compound, functional, Wad (unrelaxed) [J/m^2]
Ga(010) contact to monolayer WSi2N4, ML-r2SCAN+rVV10, 0.26
monolayer WSi2N4 on TaC(100), ML-r2SCAN+rVV10, 0.44
monolayer WSi2N4 on Td-WTe2, ML-r2SCAN+rVV10, 0.27
Ta2Se contact to monolayer WS2, ML-r2SCAN+rVV10, 0.34